Machine-learning estimates, not calculations

[surrogate HSE06] diamond, Mo substituting for C paired with a missing C atom: fixed-charge binding energy for Mo_C(+1) + v_C(0) → Mo_C–v_C(+1) = 9.2 eV